Estimates, from a fitted model

Columns: ML-estimated thermal conductivity [W/(cm K)]; ML-estimated formation enthalpy [eV/atom]; ML-estimated highest phonon frequency [meV]; ML-estimated bulk modulus [GPa]
Fe0.893SbRh0.13 = 0.022 -0.14 33.9 105
CsYMo2O8 = 0.024 -2.53 118 43.3
Cu2Ga6Zn3SeO16 = 0.037 -1.79 100 132
TiSrB2O6 = 0.050 -3.06 160 105
CuBiMoO = 0.08 -0.59 58.6 102
CuBaSb = 0.026 -0.75 20.6 49.1
Cu0.88Ag0.1Al0.1In0.9Te2 = 0.021 -0.34 32.4 42.9
TbRb3F6 (space group Fm-3m) = 0.014 -3.51 53.4 31.4
Zn0.87Be0.13Se (space group F-43m) = 0.049 -0.87 55.3 68
Re3Na2K4Cl3O21 = 0.012 -1.28 133 22.6
Zn0.95Be0.05Se = 0.074 -0.86 44.6 66
PtMnO4 = 0.21 -1.22 94.1 226
Ba0.81La0.001F2.19 = 0.016 -3.52 49.2 55
CaAs2Cl12 = 0.010 -1.04 55.0 9.9
NaLaTeBrCl = 0.0075 -2.03 28.5 27.7
Mg2Ge0.14Si0.86 = 0.044 -0.25 35.6 55
Na3Al13S21 (space group Cm) = 0.021 -1.38 64.9 38.1
CuAsS2 = 0.018 -0.27 46.4 51
SnIn2 = 0.38 -0.04 13.2 41.6
Ni2.91Rh0.09Bi2S2 = 0.11 -0.33 44.4 72
LuYK2F8 = 0.027 -4.02 56.3 58
LiY0.87Lu0.13F4 = 0.048 -4.06 59.7 82
Dy7FeO12 = 0.035 -3.60 81.7 159
AgCa2H5 = 0.033 -0.39 178 43.6
Ba0.8Sr0.2F2 = 0.031 -4.19 37.6 60
P5H24Br7N14 = 0.016 -0.42 421 15.8
Ga5Lu3 = 0.16 -0.66 28.8 85
Zn0.53TeHg0.47 = 0.013 -0.37 22.6 44.3
P11Ni2Se8 = 0.042 -0.20 59.8 30.0
CaFPbBiS3 = 0.009 -1.41 41.1 47.4
Cu0.45Ag0.5InTe1.97C0.03 = 0.015 -0.28 30.3 39.5
InSr2Cl7 = 0.0076 -2.27 36.6 27.2